Surrogate-model predictions

When a Be–F defect pair (Be_i–F_i) in monoclinic HfO2 is calculated with surrogate HSE06, the E_bind (positive means attraction) for Fermi energy at mid-gap is 0.99 eV. We ran surrogate HSE06 on a Ge–Ge defect pair (Ge_C–Ge_C) in 4H-SiC (P63mc) and found that its E_bind (positive means attraction) for Ge_C¹⁺ + Ge_C¹⁺ -> (Ge_C–Ge_C)²⁺ is 0.27 eV.